Surrogate-model predictions

ML-r2SCAN+rVV10 predicts that Im-3m Fe(111) on Fm-3m Pd(110) has a work of separation of 4.02 J/m².
ML-r2SCAN+rVV10 gives P63mc PbI2(0001) on Pmc21 AlGaN2(010) [wurtzite (10-10)] a work of separation of 0.33 J/m².
ML-r2SCAN+rVV10 gives Pnma Ru2Si(010) on Im-3m Cs(110) a work of separation of 1.17 J/m².
ML-r2SCAN+rVV10 gives cubic Nb3Ge(100) covered by B2 TiRe(100) a work of separation of 5.63 J/m².
ML-r2SCAN+rVV10 gives pyrite-type PdSb2(111) covered by hexagonal HfB2(0001) a work of separation of 3.69 J/m².
ML-r2SCAN+rVV10 gives R-3m RbTbSe2(10-14) on I-42d AgInTe2(110) a work of separation of 0.42 J/m².
ML-r2SCAN+rVV10 gives Fe(110) on a ζ-Fe2N-structured Mo2C(101) substrate (remark: this method has passed no lab check, and failed one on pairs that react) a work of separation of 4.35 J/m².
ML-r2SCAN+rVV10 gives half-Heusler LiAlSi(100) covered by cubic CdS(100) a work of separation of 2.19 J/m².
ML-r2SCAN+rVV10 gives Fm-3m Co(110) on R-3m KErS2(10-14) (remark: this method failed a lab check: work of separation) a work of separation of 1.33 J/m².
ML-r2SCAN+rVV10 gives I-42d ZnSiAs2(110) on F-43m ErNiSb(110) a work of separation of 1.54 J/m².
ML-r2SCAN+rVV10 predicts that P6/mmm ZrB2(10-11) on P21/c Ag2SiS3(001) (remark: this method failed a lab check: work of separation) has a work of separation of 1.6 J/m².
ML-r2SCAN+rVV10 gives cubic YPt3(111) covered by trigonal PtSe2(0001) a work of separation of 1.51 J/m².
ML-r2SCAN+rVV10 gives CuZn(110) on a Nb-terminated 211 MAX-structured Nb2AlC(0001) substrate (remark: this method has passed no lab check, and failed one on pairs that react) a work of separation of 4 J/m².
ML-r2SCAN+rVV10 gives trigonal GeO2(10-10) covered by cubic LaPt2(111) (remark: this method failed a lab check: work of separation) a work of separation of 3.98 J/m².
ML-r2SCAN+rVV10 gives P63/mmc C(0001) on Immm RbO(011) (remark: this method failed a lab check: work of separation) a work of separation of 0.27 J/m².
ML-r2SCAN+rVV10 predicts that Pm-3m VTc(100) on Fm-3m GeTe(110) (remark: this method failed a lab check: work of separation) has a work of separation of 3.17 J/m².